Machine-learning estimates for real and hypothetical materials:

[ML-r²SCAN] Be3TaN3 (P-6m2, #187): static k value = 16.2
[ML-r²SCAN] MgTi3FeSn4F24 (P-1, #2): static k value = 14.8
[ML-r²SCANh] CaMg3SnN4 (Cm, #8): static k value = 14.2
[ML-r²SCAN+U and HSE06] Sr3YFe2O9 (P1): static k value = 25.5
[ML-r²SCAN] Fr2TlTaO4 (Imm2, #44): static k value = 10.2
[ML-r²SCAN+U and HSE06] MgSc2AsO6 (P1, #1): static k value = 17.2
[ML-HSE06] La8GaIn7O24 (R-3): static k value = 26.5
[ML-r²SCANh] Li6Zn2NiGe3O12 (P-1): static k value = 7.0
[ML-r²SCAN] Sc3BiSb2O10 (Cmmm): static k value = 36.1
[ML-r²SCAN] C8H16N2O2 (P21/c, #14): static k value = 3.73
[ML-HSEsol] Ba3Al2Sb4 (Pnma, #62): static k value = 17.5
[ML-PBEsol+U] Ba10Al4TePbO20 (Pbcn, #60): static k value = 20.6
[ML-r²SCAN] SrBi(SeO3)2Br (Cmc21): static k value = 19.3
[ML-r²SCANh] Er2AlN3 (C2/c, #15): static k value = 29.7
[ML-r²SCAN] Sr2Sc2O5 (P2/m): static k value = 15.0
[ML-r²SCAN and r²SCAN+rVV10] SrLaAgO2S (Cmcm, #63): static k value = 17.3